Estimated by a model fitted to DFT

surrogate r2SCAN+rVV10 gives hexagonal InN(11-20)/orthorhombic OsP₂(101) a work of interfacial separation of 2.91 J m⁻².
surrogate r2SCAN+rVV10 gives tetragonal NbP(101)/marcasite-type CuSe₂(101) a work of interfacial separation of 2.39 J m⁻².
surrogate r2SCAN+rVV10 predicts that hexagonal Ta₂AlC(0001)/B2 YAg(100) has a work of interfacial separation of 3.63 J m⁻².
surrogate r2SCAN+rVV10 predicts that orthorhombic Rh₂S₃(100)/cubic HfPdSn(110) has a work of interfacial separation of 2.3 J m⁻².
surrogate r2SCAN+rVV10 gives tetragonal TiSb₂(110)/hexagonal WC(11-20) a work of interfacial separation of 3.39 J m⁻².
surrogate r2SCAN+rVV10 predicts that orthorhombic TiGe₂(010)/bcc K(111) has a work of interfacial separation of 1.05 J m⁻².
surrogate r2SCAN+rVV10 gives orthorhombic V₃B₄(001)/cubic Si(110) (remark: this method failed a lab check: work of separation) a work of interfacial separation of 4.03 J m⁻².
surrogate r2SCAN+rVV10 predicts that cubic LiI(110)/tetragonal GeO₂(110) has a work of interfacial separation of 0.92 J m⁻².
surrogate r2SCAN+rVV10 gives α-Bi₂Ti₄O₁₁(100)/cubic LiBr(100) a work of interfacial separation of 0.26 J m⁻².
surrogate r2SCAN+rVV10 gives cubic LaPb₃(100)/tetragonal MoO₂(100) a work of interfacial separation of 1.82 J m⁻².
surrogate r2SCAN+rVV10 predicts that hexagonal VP(10-10)/orthorhombic PtO₂(010) (remark: this method failed a lab check: work of separation) has a work of interfacial separation of 3.71 J m⁻².
surrogate r2SCAN+rVV10 predicts that cubic YIr₂(110)/hexagonal Ti(0001) has a work of interfacial separation of 5.54 J m⁻².
surrogate r2SCAN+rVV10 predicts that tetragonal SnO(001)/rhombohedral CaCN₂(01-12) has a work of interfacial separation of 0.29 J m⁻².
surrogate r2SCAN+rVV10 gives monoclinic Ni₃Sn₄(001)/antiperovskite Ti₃InN(100) a work of interfacial separation of 3.19 J m⁻².
surrogate r2SCAN+rVV10 predicts that orthorhombic BaB₂Se₆(001)/orthorhombic BaTiO₃(010) has a work of interfacial separation of 0.49 J m⁻².
surrogate r2SCAN+rVV10 gives monoclinic TaAs₂(20-1)/cubic NaCl(100) (remark: this method failed a lab check: work of separation) a work of interfacial separation of 0.29 J m⁻².
surrogate r2SCAN+rVV10 gives cubic InP(110)/tetragonal MgH₂(110) a work of interfacial separation of 0.55 J m⁻².
surrogate r2SCAN+rVV10 gives Immm Li2PdO2(011) on P4/mbm RbAlF4(100) a work of interfacial separation of 0.59 J m⁻².
surrogate r2SCAN+rVV10 gives cubic TiRu(111)/orthorhombic TaNi₃(001) a work of interfacial separation of 4.37 J m⁻².
surrogate r2SCAN+rVV10 gives α-Ti₃SiC₂(0001)/hexagonal Mg(0001) a work of interfacial separation of 2.9 J m⁻².
surrogate r2SCAN+rVV10 gives orthorhombic Pd₂B(110)/MAX-phase Ti₂GaN(0001) a work of interfacial separation of 4.13 J m⁻².
surrogate r2SCAN+rVV10 gives I4/mmm MoSi2(101) on Fm-3m CoSi2(111) a work of interfacial separation of 2.83 J m⁻².
surrogate r2SCAN+rVV10 gives cubic FeNi₃(100)/cubic SrTe(100) (remark: this method failed a lab check: work of separation) a work of interfacial separation of 1.27 J m⁻².
surrogate r2SCAN+rVV10 gives cubic LaSe(100)/hexagonal Pt₂B(10-10) a work of interfacial separation of 2.55 J m⁻².